magnesium selenide (MgSe) (Pcca, orthorhombic) / ML-r²SCAN+rVV10 / electron effective mass m* 0.239 m₀